ML estimates for known or invented materials:

Task: estimate the ML-r2SCAN result for La3GdAu12 (P4/mmm).
Answer: plasma energy ħω_p 4.59 eV

Task: estimate the ML-r2SCAN result for KLiBe2I3BrF2 (P1).
Answer: electronic part of the relative permittivity at the r²SCAN level 2.85

Q: What does ML-r2SCAN give for YSi3 (Pmmm)?
A: The bulk resistivity at room temperature is 26.7 μΩ-cm.

Task: estimate the ML-HSE06 result for SbCuMgS3 (001) (P21/m) (from the bulk band edges).
Answer: ionisation energy 5.46 eV